Machine-learning estimates, not calculations

| compound | functional | remark | interfacial work of separation [J/m²] |
|---|---|---|---|
| tetragonal W$_5$Si$_3$(110)/rhombohedral KLaTe$_2$(10$\bar{1}$4) junction | estimated r²SCAN+rVV10 | this method failed a lab check: work of separation | 1.1 |
| Al(111)/Ti-terminated 211 MAX-structured Ti$_2$SC(0001) stack | estimated r²SCAN+rVV10 | this method has passed no lab check, and failed one on pairs that react | 3.65 |
| rhombohedral LiPb(11$\bar{2}$0)/cubic SmRh(111) junction | estimated r²SCAN+rVV10 | - | 1.91 |
| Al(111)/berlinite-structured AlPO$_4$(10$\bar{1}$2) stack | estimated r²SCAN+rVV10 | this method failed a lab check: a work of adhesion's change between two substrates | 0.8 |